Task: estimate the ML-r2SCAN+rVV10 result for Sb18H28N2O2 [#9].
Answer: effective hole mass 1.18 m_e

Q: What does ML-r2SCAN+U give for Sn2Mn3CaTeO12 [#15]?
A: The effective hole mass is 5.8 m_e.

Task: estimate the ML-r2SCAN+rVV10 result for InY2KO4 [#187].
Answer: effective hole mass 1.43 m_e

Q: What does ML-r2SCAN+rVV10 give for Cs3Ag2F5 [Pnma]?
A: The effective hole mass is 5.8 m_e.

Q: What does ML-r2SCAN give for Al10ZnO16 [#8]?
A: The effective hole mass is 5.3 m_e.

Q: What does ML-r2SCAN give for RhMgY2O6 [#146]?
A: The effective hole mass is 6.3 m_e.

Q: What does ML-r2SCAN+U give for CrLiNaO4 [#63]?
A: The effective hole mass is 3.2 m_e.

Q: What does ML-HSE06 with spin-orbit coupling where it matters, averaged at 300 K, over all directions give for Be3Zn2CdTe6 [#9]?
A: The average effective mass of holes with the HSE06 hybrid functional is 0.45 m_e.

Q: What does ML-r2SCAN+U give for CaTiVO(PO4)2 [Pnma]?
A: The effective hole mass is 17.5 m_e.

Task: estimate the ML-r2SCAN+rVV10 result for SnSbSe2Cl [#12].
Answer: effective hole mass 0.43 m_e

Task: estimate the ML-r2SCAN+rVV10 result for HfLa3Rb3S8 [#166].
Answer: effective hole mass 1.54 m_e

Q: What does ML-r2SCAN+rVV10 give for CuSO3 [C2/m]?
A: The effective hole mass is 3.7 m_e.

Q: What does ML-r2SCAN give for BiSrBS4 [#12]?
A: The effective hole mass is 0.96 m_e.

Q: What does ML-r2SCAN+rVV10 give for Li2MgCl4 [Imma]?
A: The effective hole mass is 2.62 m_e.

Q: What does ML-r2SCAN+U give for MoCu2Ti2Ca3O11 [#13]?
A: The effective hole mass is 4.7 m_e.

Q: What does ML-HSE06 with spin-orbit coupling where it matters, averaged at 300 K, over all directions give for Cd5Tl3TaTe5O4 [#119]?
A: The average effective mass of holes with the HSE06 hybrid functional is 0.52 m_e.